Machine-learned estimates follow: all values approximate what the named method would give, and none is a calculation or measurement. Some random noise has been added.

What does surrogate HSE give for the complex binding energy (neutral pair from neutral constituents, positive means attraction) of a complex of vanadium at an interstitial site and substitutional La in diamond (C)? 5.4 eV.
The surrogate HSE data give the binding energy (positive if they attract) (between neutral defects) for tellurium replacing oxygen paired with a manganese interstitial defect in ceria (ceric oxide) as 0.2 eV.
The surrogate r²SCAN prediction for the segregation energy per atom (most stable interface position minus a position inside the semiconductor) of one Co atom in an interstitial position where Ga meets Si (111) (remark: an idealized interface) is -1.8 eV.
The surrogate r²SCAN data give the segregation energy (final minus initial energy as the dopant leaves the semiconductor interior for the best interface site) for a single Fe interstitial placed at the VGe₂-on-Si (100) interface (remark: an idealized interface) as -2.4 eV.
Using surrogate HSE, we find that the binding energy (positive if they attract) (between neutral defects) for a Ge vacancy next to a Pt interstitial in zinc-blende Si0.5Ge0.5 (No. 216, modeled as an ordered alloy) is 4.56 eV.
Method: surrogate r2SCAN+rVV10; property: impurity-modified work of separation; structure: the Mg (0001)/fluorite-structured CaF₂ (111) interface with S at 3/4 monolayer coverage (remark: this method failed a lab check: a work of adhesion's change between two substrates); value: 0.49 J/m2.
Using surrogate r²SCAN, we find that the bulk-to-interface segregation energy for interstitial Co at the plane of contact between Be₅Au (relaxed from COD 1510596) and Si (100) (remark: an idealized interface) is -2.1 eV.
For the HfMo₂/Si (110) heterointerface hosting a single Cl interstitial (remark: an idealized interface), the segregation energy (energy change on moving the dopant from inside the semiconductor to its most stable interface site) at the surrogate r²SCAN level of theory is -4.8 eV.
With exchange and correlation described by surrogate r²SCAN, the segregation energy (negative when the best interface site is more stable than a site inside the semiconductor) for the Ru interstitial at the interface between Ir₂Si and SiGe (100) (remark: an idealized interface) is -2.26 eV.
According to surrogate HSE, the complex binding energy (neutral pair from neutral constituents, isolated defects minus complex) for the Ti_Zr-N_i complex in hafnium zirconate (HfZrO4) (Pc, ordered alloy) equals about 1.57 eV.
System: elemental silicon (Si) containing one Pd atom in an interstitial position attached to the vacancy-dopant cluster Sb4V; functional: surrogate HSE; interstitial detachment energy (cost of moving the added interstitial far from the cluster, all species neutral): 1.0 eV.
Surrogate r²SCAN | Al substituting for Si at the ZrMo₂/Si (111) interface (remark: an idealized interface) | segregation energy (best interface site versus semiconductor bulk, negative values favour pile-up) | -1.1 eV
Evaluating the Eb (energy cost of separating the pair) for neutral defects for W_Si–Li_Si in diamond cubic silicon with surrogate HSE gives 2.4 eV.
Here the binding energy (positive if they attract) (between neutral defects) for a substitutional gold atom paired with a substitutional iron atom in α-germanium is given by surrogate HSE as 0.15 eV.
For a system consisting of the Cᵢ-Naᵢ associate in diamond cubic silicon (Fd3̄m, No. 227), the surrogate HSE E_bind (neutral pair from neutral constituents, positive = bound) is 1.6 eV.
